Machine-learning estimates (not simulated directly)

a-Si23.7Ge10.6O59.8N5.9; ML-r2SCAN+rVV10 (remark: a learned potential made the glass); density: 2.80 g/cm³
Ca3Al2N4 in C2/c, C on N's site; ML-DFT-HSE06 (remark: further charges may be stable); transition level above valence band (0/-1): 1.42 eV
ZrTiSbAs in P-3m1; ML-DFT-r2SCAN; bulk modulus: 112 GPa
a-Al18.9Ta12.4Hf3.1O65.6; ML-r2SCAN+rVV10 (remark: a learned potential made the glass); Young's modulus: 126 GPa
Pb20Se10I9Cl6 in P-3m1; ML-DFT-r2SCAN; shear modulus: 8.8 GPa
barium zinc fluoride (BaZnF4) in Cmc2_1, F-site O (O_{F}); ML-DFT-HSE06 (remark: further charges may be stable); transition level above valence band (0/-1): 2.75 eV
ruthenium zirconium telluride (Ru6ZrTe12) in R-3; ML-DFT-r2SCAN; predicted band gap: 0.00 eV
Al(111) on YAlO3(100) (orthorhombic perovskite structure); ML-r2SCAN+rVV10 (remark: this method failed a lab check); work of separation: 1.23 J/m²
BiCo(PO4)2 in P-3m1; ML-r2SCAN+U; formation energy: -1.98 eV/atom
interface of InAs0.625P0.375 with In0.875Ga0.125As0.9375P0.0625 grown on InP(001); ML-HSE06+SOC (remark: this method failed a lab check); electron barrier from the first layer into the second: -0.13 eV
ZrZn2Ge in P4/mmm, (111) surface; ML-DFT-PBEsol; surface energy: 1.26 J/m2
I4/mmm Bi2O2Se(101) on F-43m ZnTe(110); ML-r2SCAN+rVV10 with HSE06 band edges; valence offset (film less substrate): -0.65 eV
Fm-3m RbI(100) on Fm-3m YP(100); ML-r2SCAN+rVV10 (remark: this method failed a lab check); work of separation: 0.38 J/m²
ZrW3(PO4)6 in P1; ML-r2SCAN+U; electron effective mass: 9.1 m_e
In2GeS in I-42d; ML-DFT-r2SCAN; mean lattice thermal conductivity with one isotope of each element at 300 K by the Boltzmann equation in r2SCAN: 8.1 W/(m K)
Sn(100) on a BaSO4(100) substrate; ML-r2SCAN+rVV10 (remark: this method failed a lab check); work of separation: 0.32 J/m²